formula; symmetry; case; functional; tensile surface stress averaged over directions [N/m]
(10-3)-oriented Co5Ni5Pt2 surface; C2/m; -; ML-DFT-r2SCAN; 2.20
(001)-oriented Zr2S surface; P42/mnm; -; ML-DFT-r2SCAN; 1.45
(001)-oriented Hf4PtC2 surface; Cmcm; -; ML-DFT-r2SCAN; 1.46
(103)-oriented La2ScSi2 surface; Immm; -; ML-DFT-r2SCAN; 0.98
(010)-oriented AlCu2SiSn2 surface; P2; -; ML-DFT-r2SCAN; 0.82
(110)-oriented LuCoN surface; P42/mmc; -; ML-DFT-r2SCAN; 1.44
(011)-oriented LaMgZn5 surface; Pnma; -; ML-DFT-r2SCAN; 0.79
(10-2)-oriented Nb2Te3 surface; P21/m; -; ML-r2SCAN+rVV10; 0.59
CaS2 (calcium disulfide); Pa-3; (100) facet; ML-DFT-r2SCAN; 0.68
(112)-oriented Nb2Tl4SiAs2S16 surface; P-1; -; ML-r2SCAN+rVV10; 0.09
(100)-oriented Zr2ZnSe3S4 surface; C2/c; -; ML-r2SCAN+rVV10; 0.07
(010)-oriented ZnPdB surface; Fdd2; -; ML-DFT-r2SCAN; 1.27